formula; space group; theory; ε_∞
Y₃MnAlS₇; P6₃, no. 173; ML-hybrid DFT (HSE06); 6.22